Machine-learning estimates, not calculations

Q: What does estimated r2SCAN+rVV10 give for hexagonal ZnO (0001)A/cubic CaO (100)?
A: The ideal work of separation is 1.4 J m⁻².

Q: What does estimated r2SCAN+rVV10 give for R-3m Bi(0001) on Pnnm Pd2B(010)?
A: The ideal work of separation is 1.2 J m⁻².

Task: estimate the estimated r2SCAN+rVV10 result for TiN(001) on ReB2(10−10) (rhenium diboride structure) (remark: this method has passed no lab check, and failed one on pairs that react).
Answer: ideal work of separation 2.5 J m⁻²

Task: estimate the estimated r2SCAN+rVV10 result for spinel ZnAl2S4 (110)/tetragonal SnO2 (110).
Answer: ideal work of separation 0.9 J m⁻²

Q: What does estimated r2SCAN+rVV10 give for hexagonal WC (10-10)/orthorhombic V2B3 (111)?
A: The ideal work of separation is 4.2 J m⁻².

Q: What does estimated r2SCAN+rVV10 give for Im-3m W(100) on I4/mcm Ba3TiS5(001) (remark: this method failed a lab check: work of separation)?
A: The ideal work of separation is 1.3 J m⁻².

Task: estimate the estimated r2SCAN+rVV10 result for Fm-3m HgPo(100) on P42/mnm NiF2(100) (remark: this method failed a lab check: work of separation).
Answer: ideal work of separation 0.5 J m⁻²

Q: What does estimated r2SCAN+rVV10 give for L12 NbIr3 (111)/cubic Mg2Sn (111) (remark: this method failed a lab check: work of separation)?
A: The ideal work of separation is 2.4 J m⁻².